Machine-learning estimates, not calculations

cubic Si(100) covered by orthorhombic ZrPtGe(001) by ML-predicted r²SCAN+rVV10 (remark: this method failed a lab check: work of separation) -> work of separation 3 J m⁻²
cubic ZnTe(111)B covered by cubic Cs(111) by ML-predicted r²SCAN+rVV10 (remark: this method failed a lab check: work of separation) -> work of separation 0.93 J m⁻²
orthorhombic SrCO$_{3}$(101) covered by cubic NbC(100) by ML-predicted r²SCAN+rVV10 (remark: this method failed a lab check: work of separation) -> work of separation 0.62 J m⁻²
orthorhombic SrCaSi(100) covered by hexagonal Na$_{3}$P(10$\bar{1}$0) by ML-predicted r²SCAN+rVV10 -> work of separation 1.01 J m⁻²
P213 PtAl(111) on P63/mmc BN(0001) by ML-predicted r²SCAN+rVV10 (remark: this method failed a lab check: work of separation) -> work of separation 0.58 J m⁻²
Ca(001) on a HfO$_{2}$(001) (tetragonal zirconia type) substrate by ML-predicted r²SCAN+rVV10 (remark: this method failed a lab check: a work of adhesion's change between two substrates) -> work of separation 1.47 J m⁻²
tetragonal TiAl$_{3}$(001) covered by tetragonal YSi$_{2}$(001) by ML-predicted r²SCAN+rVV10 -> work of separation 3.93 J m⁻²
trigonal Ti$_{3}$O(10$\bar{1}$0) covered by tetragonal Mo$_{5}$Si$_{3}$(100) by ML-predicted r²SCAN+rVV10 -> work of separation 4.27 J m⁻²
trigonal HfS$_{2}$(0001) covered by hexagonal Si$_{3}$N$_{4}$(0001) by ML-predicted r²SCAN+rVV10 -> work of separation 0.41 J m⁻²
tetragonal Dy$_{2}$O$_{2}$Te(103) covered by cubic LiGa(111) by ML-predicted r²SCAN+rVV10 (remark: this method failed a lab check: work of separation) -> work of separation 0.88 J m⁻²
tetragonal CdSiAs$_{2}$(110) covered by tetragonal Pt$_{2}$Si(112) by ML-predicted r²SCAN+rVV10 (remark: this method failed a lab check: work of separation) -> work of separation 1.86 J m⁻²
cubic InSb(110) covered by hexagonal Pd$_{2}$Ge(10$\bar{1}$0) by ML-predicted r²SCAN+rVV10 (remark: this method failed a lab check: work of separation) -> work of separation 1.61 J m⁻²